NiIr7 (#225), iridium vacancy (V_Ir) diffusion, path: the easiest
functional: ML-r2SCAN on a learned potential's paths
activation barrier for hopping: 2.40 eV